Neural-network predictions for materials that may not exist

crystal; symmetry; system; method; specific surface energy [J m⁻²]
Zn2Nb3Al; P21; (001) face; ML-r2SCAN; 2.0